Estimates, from a fitted model

Columns: ML-estimated band gap [eV]; ML-estimated total thermal conductivity [W/(m K)]; ML-estimated high-frequency dielectric constant
ZrNiSn0.7Si0.3: 0.56 6.9 17.5
Se3C4Cl3N5: 3.26 2.2 3.68
NaAl0.7In0.3Te2: 1.92 0.70 6.7
Ba4Ga2Te2S5: 2.35 0.8 5.6
CeMgAsO5: 3.51 3.0 3.11
K2Ho2Sb2S9: 2.04 1.1 5.6
Cu8GeS0.48Se5.52: 1.04 0.8 10.1
Sr2ZnTi2(SO)2: 1.04 1.8 7.2
rhombohedral HgSc0.02In3.98Sb4Se [R3m]: 0.14 1.8 14.3
NaZn3Si2As5: 1.50 2.1 10.3
As1.9P0.1O3: 4.00 1.8 3.59
LuScSe3: 1.50 1.7 7.6
HHgK2O0.5Rb2Se4: 1.82 0.45 4.16
LiNb3Bi3.94Al0.06O12: 3.11 1.2 5.9
Lu2CoS4: 1.72 2.3 6.3
Rb2Ge0.2P1.8PtSe6: 1.60 0.70 5.4